Calculated results with some random noise added

At the approximate HSE06 level, the complex formed by the iron interstitial and a tin substitutional in diamond cubic Si shows a binding energy (Sn_{Si}× + Feᵢ• -> (Sn_{Si}–Feᵢ)•, positive if bound) of 0.03 eV.
According to approximate HSE06, the complex formed by a tin-on-hafnium substitution and a barium-on-hafnium substitution in monoclinic HfO₂ has a trap level Et − Ev (-1/-2) of 1.56 eV.
According to approximate HSE06, F on O's site next to N on O's site in alpha-Al2O3 [R-3c] has a binding energy (F_{O}• + N_{O}′ -> (F_{O}–N_{O})×, positive if bound) of 0.98 eV.
At the approximate HSE06 level, the complex formed by a nitrogen-on-oxygen substitution and a lithium-on-gallium substitution in monoclinic Ga₂O₃ shows a binding energy (Fermi energy at the conduction band edge, positive if bound) of -1.21 eV.
According to approximate HSE06, the complex formed by silicon on the carbon site and a magnesium-on-silicon substitution in 4H-SiC [P6₃mc] has a trap level Et − Ev (+3/0) of 0.97 eV.
According to approximate r²SCAN, B migration by the interstitial mechanism in MgO [Fm-3m] (rock-salt, charge +3) has a ΔEm for 3D migration of 2.93 eV.
According to approximate HSE06, Sb migration by the interstitial mechanism in GaN [P63mc] (wurtzite, charge +3) (remark: In r2SCAN another form that isn't compact lies up to 0.1 eV below the one that the barrier counts from) has a migration barrier within the (0 0 1) plane of 1.42 eV.